A fitted model's guesses for possibly hypothetical materials (not calculations)

Calculations on Ca$_{x}$Pb$_{1-x}$ZrO$_{3}$ (x = 0.5)/Ba$_{0.5}$Sr$_{0.5}$Zr$_{0.75}$Hf$_{0.25}$O$_{3}$, strained to SrTiO$_{3}$ (001) with an ML model of a dielectric-dependent hybrid with spin–orbit coupling (remark: this method failed a lab check) yield a valence band offset of Ca$_{0.5}$Pb$_{0.5}$ZrO$_{3}$ with respect to Ba$_{0.5}$Sr$_{0.5}$Zr$_{0.75}$Hf$_{0.25}$O$_{3}$ of 1.61 eV.

Calculations on interstitial F ($\mathrm{F_{i}}$) diffusion in monoclinic Ni$_{5}$Ca$_{2}$Sr$_{3}$F$_{20}$ (P2$_{1}$/c, no. 14) (ion charge: -1, path: the easiest) with ML-HSE06 on a learned potential's paths yield an E$_{mig}$ of 0.33 eV.

With ML-r2SCAN, we obtain for tetragonal SrTiBC (P4/nmm, no. 129) a ρ(300 K) of 23.2 uOhm cm.

Calculations on La dissolved in Ni at 600 K with ML-r2SCAN yield a free energy of grain boundary segregation of -2.20 eV.

With ML-HSE06, we obtain for C16H32FeN6O14 (P-1) an estimated electronic band gap of 2.56 eV.

With ML-r²SCAN+rVV10, we obtain for amorphous Sb$_{7}$Te$_{3}$ (remark: a learned potential made the glass) a Young's modulus E of 26.7 GPa.

With ML-r²SCAN+rVV10 with HSE06 band edges, we obtain for a Ba$_{3}$As$_{14}$ (010)/ZnSnP$_{2}$ (110) heterostructure a valence band offset of Ba$_{3}$As$_{14}$ with respect to ZnSnP$_{2}$ of -0.38 eV.

With an ML model of the study of adsorption in HSE06+D4 (starting from r²SCAN's structures), we obtain for the (111) surface of Ti3Ni2Ga (Fd-3m) a ΔE$_{ads}$ of H (HSE06-D4) of -1.25 eV.

With ML-HSE06, we obtain for trigonal Y$_{3}$SrSi$_{8}$CN$_{13}$ (P3, no. 143) an estimated electronic band gap of 4.34 eV.

With ML-PBEsol with spin–orbit coupling, we obtain for tetragonal PtLaP (I4$_{1}$md, no. 109) a ρ(300 K) of 86 uOhm cm.

With ML-r2SCAN, we obtain for monoclinic LiSi$_{2}$AgSe$_{7}$ (P2/m, no. 10) (evaluated at temperature T = 300 K) a κ$_{lat}$ without phonon-isotope scattering of 0.60 W m⁻¹ K⁻¹.

Calculations on monoclinic Cd$_{3}$Te$_{2}$O$_{6}$Cl$_{2}$ (C2/m, no. 12) with ML-r2SCAN (remark: without LO-TO splitting) yield a highest optical phonon frequency at Γ of 788 cm^-1.

Calculations on InAs/In0.0625Al0.625Ga0.3125As0.1875Sb0.8125 on InP(001) with ML-HSE06 with spin–orbit coupling (remark: this method failed a lab check) yield a valence band offset of InAs with respect to In$_{0.0625}$Al$_{0.625}$Ga$_{0.3125}$As$_{0.1875}$Sb$_{0.8125}$ of -0.35 eV.

With ML-r2SCAN, we obtain for amorphous (Si$_{0.84}$Sn$_{0.16}$)O$_{2}$ (remark: a learned potential made the glass) a dielectric constant κ (static) of 4.78.

Calculations on amorphous Se-As-Ge-Ta-Te (19 at.% As, 12 at.% Ge, 8 at.% Ta and 7 at.% Te, balance Se) with ML-r²SCAN+D3 (remark: a learned potential made the glass) yield a ΔE$_{form}$ of -0.20 eV per atom.

Calculations on rhombohedral Al$_{2}$Ru$_{3}$RhZr$_{6}$O$_{2}$ (R$\bar{3}$m, no. 166) with ML-PBEsol yield an elastic shear modulus of 84 GPa.

With ML-r²SCAN+rVV10 with HSE06 band edges, we obtain for P4/mmm K2PdCl4(001) on Fm-3m CaF2(110) a valence band offset of K$_{2}$PdCl$_{4}$ with respect to CaF$_{2}$ of 2.56 eV.

With ML-r2SCAN, we obtain for a native N interstitial in hexagonal BN (P6$_{3}$mc, no. 186) (remark: further charges may be stable) a (+1/0) level relative to the valence band maximum of 1.31 eV.

With ML-r²SCAN+rVV10, we obtain for MgAl$_{2}$O$_{4}$ (100)/InF$_{3}$ (11$\bar{2}$0) (remark: this method failed a lab check) an interfacial work of separation of 2.91 J m-2.

Calculations on rhombohedral Al$_{6}$Zn$_{8}$Cu$_{3}$Sr$_{2}$ (R$\bar{3}$m, no. 166) with ML-PBEsol yield an elastic shear modulus of 55 GPa.

Calculations on triclinic NF$_{3}$·HF (P$\bar{1}$, no. 2) with ML-r²SCAN+rVV10 yield an elastic shear modulus of 5.2 GPa.

With ML-r2SCAN, we obtain for the (10-10) surface of W3Ge5 (P-62m) a fluorine adsorption energy calculated with the r²SCAN functional of -1.29 eV.

With ML-r²SCAN+rVV10, we obtain for the Mo (110)–monolayer WSe$_{2}$ interface an energy per unit area to separate the interface into unrelaxed slabs of 1.32 J m-2.

Calculations on triclinic CoMnLi$_{2}$P$_{2}$O$_{8}$ (P1, no. 1) with ML-r²SCAN+U, with HSE06's ε∞ yield an ε(0) of 8.5.